Neural-network predictions:

Crystal, Symmetry, Method, "Ideal solar cell efficiency η (thickness L = 0.5 μm, direct absorption) [%]"
BaLaAgSe3, C2, ML-r²SCAN+rVV10 shifted to the HSE06 gap, 9.7
Hf3Ag6GeAuI23, P-1, ML-r²SCAN+rVV10 shifted to the HSE06 gap, 18.1
La(TeO4)Cl, C2/m, ML-r²SCAN shifted to the HSE06 gap, 0.0
Zn7B14Pd7S8O43, P43212, ML-r²SCAN+rVV10 shifted to the HSE06 gap, 3.9